Estimated by a model fitted to DFT

ML-estimated r²SCAN+rVV10 predicts that Tc(0001)/BaZrO₃(100) (remark: this method failed a lab check: work of separation) has an interfacial work of separation of 1.47 J/m².